Surrogate-model predictions

Formula, Functional, Work of separation (WoS) [J m⁻²]
Hf5Si3(0001) (P63/mcm)/AuZn(111) (Pm-3m), surrogate r2SCAN+rVV10, 3.92